ML-r2SCAN+rVV10 predicts that Hg2P2Se6 [C2/c] has a mh of 1.1 m_0.
ML-r2SCAN+rVV10 gives a film of CdS (110) [F-43m] on InGaAs2 (112) [P-4m2] [zincblende (110)] (remark: this method failed a lab check) a work of separation per unit area of 1.3 J/m^2.
ML-r2SCAN predicts that the Ca5Ru2 (001) surface [C2/c] has a workfunction of 2.7 eV.
ML-r2SCAN predicts that BaHf5Sn2O15 [Fddd] has a CBM effective mass of 0.5 m_0.
ML-r2SCAN predicts that the CeFe2Ge2 (103) surface [I4/mmm] has a r²SCAN adsorption energy of NH3 of -0.9 eV.
ML-r2SCAN predicts that Cu3As2O8 [P21/c] (at 300 K) has an isotopically pure lattice thermal conductivity of 6 W m⁻¹ K⁻¹.
ML-HSE06 predicts that zirconium substituting for indium in indium phosphide [F-43m] (remark: further charges may be stable) has a trap level Et − Ev (+/0) of 1.4 eV.
ML-r2SCAN+U predicts that Mn(OH)Cl [Pnma] has a mh of 8 m_0.
ML-r2SCAN gives Sr3MgON2 [P4/mmm] a static dielectric constant κ of 24.
ML-r2SCAN gives Sr3CoNbN4 [C2/c] a predicted band-gap energy of 0.8 eV.
ML-HSE06+SOC predicts that an InAs/Al0.625Ga0.375As0.0625Sb0.9375 heterostructure, strained to In0.875Ga0.125As (001) (remark: this method failed a lab check) has a valence-band offset (InAs minus Al0.625Ga0.375As0.0625Sb0.9375) of -0.4 eV.
ML-r2SCAN predicts that silicon scandium oxynitride glass (Si0.77Sc0.23O1.641N0.162) (remark: a learned potential made the glass) has a predicted Eg including tail states of 3.7 eV.